Estimates for ideal, clean interfaces

With estimated r2SCAN+rVV10, we obtain for β-W(110) on top of trinickel silicide (100) a work of separation W_sep of 5.27 J m⁻².

With estimated r2SCAN+rVV10, we obtain for AuZn(110) on top of rhombohedral lanthanum aluminate (10-14) (remark: this method failed a lab check: work of separation) a work of separation W_sep of 1.37 J m⁻².

With estimated r2SCAN+rVV10, we obtain for aluminum nitride (0001)B on top of cuprous oxide (111) a work of separation W_sep of 2.46 J m⁻².

Calculations on BaMoO3(100) on top of Ta2Ni(101) with estimated r2SCAN+rVV10 yield a work of separation W_sep of 3.33 J m⁻².

Calculations on scandium antimonide (100) on top of Ti3AlN(111) with estimated r2SCAN+rVV10 yield a work of separation W_sep of 2.31 J m⁻².

Calculations on Pmmn RuB2(001) on Pm-3m CoAl(100) with estimated r2SCAN+rVV10 yield a work of separation W_sep of 5.46 J m⁻².

With estimated r2SCAN+rVV10, we obtain for Fm-3m Ir(100) on I41/amd Sn(100) a work of separation W_sep of 3.86 J m⁻².

Calculations on ZrRh3(110) on top of Bi2TeO5(100) with estimated r2SCAN+rVV10 (remark: this method failed a lab check: work of separation) yield a work of separation W_sep of 1.72 J m⁻².